Estimates from a network trained on simulations (not calculations):

- SnO₂-Ga₂O₃-WO₃ glass (molar ratio 65.4:23.5:11.1): ML-r²SCAN+rVV10 (remark: a learned potential made the glass) Young's modulus 119 GPa
- HfO₂-PbO glass (molar ratio 73:27): ML-r²SCAN+rVV10 (remark: a learned potential made the glass) Young's modulus 94 GPa